Surrogate-model predictions

[ML-estimated r2SCAN+rVV10] face-centered cubic Au(110) on an orthorhombic Ag2BaSnS4(100) substrate (remark: this method failed a lab check: work of separation): interface separation energy = 0.94 J m-2
[ML-estimated r2SCAN+rVV10] Fm-3m Al(110) on P-3m1 Nd2O3(0001) (remark: this method failed a lab check: work of separation): interface separation energy = 1.12 J m-2
[ML-estimated r2SCAN+rVV10] cubic GaSb(100) on a rock-salt NiO(100) substrate: interface separation energy = 0.99 J m-2
[ML-estimated r2SCAN+rVV10] L12 Ni3Si(111) on a hexagonal K3As(0001) substrate (remark: this method failed a lab check: work of separation): interface separation energy = 0.87 J m-2
[ML-estimated r2SCAN+rVV10] orthorhombic Zn2SnO4(101) [spinel (111)] on a trigonal SnS2(0001) substrate: interface separation energy = 0.46 J m-2
[ML-estimated r2SCAN+rVV10] film of CuZn(110) on Al-terminated Nb2AlC(0001) (211 MAX structure) (remark: this method has passed no lab check, and failed one on pairs that react): work of interfacial separation per unit area = 2.92 J m-2
[ML-estimated r2SCAN+rVV10] W5Si3-type V5Si3(110) on a hexagonal NbSi2(10-10) substrate: interface separation energy = 4.24 J m-2
[ML-estimated r2SCAN+rVV10] cubic Si(110) on a cubic PbSe(110) substrate: interface separation energy = 1.13 J m-2
[ML-estimated r2SCAN+rVV10] Fm-3m HfB12(111) on Pm-3m TmAu(111): interface separation energy = 3.83 J m-2
[ML-estimated r2SCAN+rVV10] Pnma Ni3B(010) on P-31c Ti3O(0001): interface separation energy = 5.76 J m-2
[ML-estimated r2SCAN+rVV10] Pm-3m HoTl(111) on Pmmn Cu3Al(100): interface separation energy = 2.29 J m-2
[ML-estimated r2SCAN+rVV10] hexagonal TiSe(10-10) on a cubic LuRh2(110) substrate: interface separation energy = 2.6 J m-2